In place of calculations or measurements, all entries below give a machine-learned model's estimate of what the named method would yield. Some random noise has been added.

With ML-estimated HSE06, the defect-defect binding energy for a vacant O site with Bi substituting for O as its nearest neighbour in Y2O3 (Ia-3) (remark: all defects neutral) is 3.8 eV.
Applied to SiGe with an extra vanadium atom between lattice sites sitting right next to Ta on the Ge sublattice, ML-estimated HSE06 gives the binding energy (cost of moving the two defects far apart, all species neutral) as 1.7 eV.
For TiNi2Ga on Si(001) with the N_i defect at the interface (remark: an idealized interface), the ML-estimated r2SCAN segregation energy (energy change on moving the dopant from inside the semiconductor to its most stable interface site) is -2.0 eV.
With the ML-estimated HSE06 functional, the pair binding strength (energy by which the neutral pair lies below its separate neutral constituents) for the 1NN complex of a single Se atom replacing Si with interstitial Fe in SiGe works out to 0.5 eV.
If ML-estimated r2SCAN is used for CuAu(101) on TiSi(210) (FeB structure) with 5.5 atoms of Cl per square nanometre where the two meet (remark: not checked against measurements), the resulting work of separation after relaxation is about 0.1 J/m².
With the ML-estimated r2SCAN+rVV10 functional, the relaxed separation work (lower of the values for leaving the impurity on the film or on the substrate) for an overlayer of TiN(001) on CrB-type NbB(010) with O at 1/4 monolayer coverage at the buried interface (remark: this method has passed no lab check, and failed one on pairs that react) works out to 1.71 J/m2.
Turning to an interface holding a sheet density of 3.1e14 Al atoms per cm² between Ta(110) and wurtzite-type AlN(11-20) (remark: not checked against measurements), the ML-estimated r2SCAN relaxed work of separation amounts to 2.3 J/m2.
The value we adopt for the ML-estimated HSE06 overall binding energy of a vacancy whose nearest neighbours include three N and one Zn in germanium (remark: all defects neutral) is 5.8 eV.
ML-estimated HSE06 | the defect in germanium made by adding C at an interstitial site to a cluster of one Zn substituted next to a vacancy (remark: all defects neutral) | incremental interstitial binding energy | 4.9 eV
Entry for one Zn atom in an interstitial position paired with an extra F atom between lattice sites at nearest-neighbour distance in SiGe, ordered as zinc blende (the real alloy is random): ML-estimated HSE06 pair binding energy (neutral charge states, negative if unbound) = about 1.4 eV.
The binding energy (cost of moving the two defects far apart, all species neutral) that ML-estimated HSE06 assigns to a complex of an empty Te lattice site and the Mn adatom at nearest-neighbour separation in monolayer MoTe2 is 1.18 eV.
In this work, the work of separation for the Cu(111)/tetragonal zirconia-type ZrO2(101) interface after the addition of 6.6 atoms of Cl per square nanometre (remark: this method failed a lab check: a work of adhesion's change between two substrates) at the ML-estimated r2SCAN+rVV10 level is 0.39 J/m2.
The ML-estimated HSE06 functional places the neutral-pair binding energy for the Ge monovacancy next to interstitial Li in SiGe, ordered as zinc blende (the real alloy is random) at 0.88 eV.
Q: What is the ML-estimated r2SCAN+rVV10 impurity-modified work of separation for the Ru(0001)/TaN(11-20) (ε-TaN structure) interface after the addition of N at a dose of 7.7e14 cm^-2 (remark: this method has passed no lab check, and failed one on pairs that react)? A: 0.9 J/m².
